Machine-learning estimates, not calculations

[ML-estimated r²SCAN+rVV10] TaSe3(10-1) (P21/m)/Ag3Sn(100) (Pmmn) junction: work of separation = 0.49 J/m²
[ML-estimated r²SCAN+rVV10] R-3m KErS2(10-14) on F-43m AlAs(110): work of separation = 0.69 J/m²